Machine-learning estimates, not calculations

compound & theory & interfacial work of separation [J/m²] \\
\hline
R32 Ni3Se2(10-11) on Im-3m K(100) & ML-predicted r2SCAN+rVV10 & 1.09 \\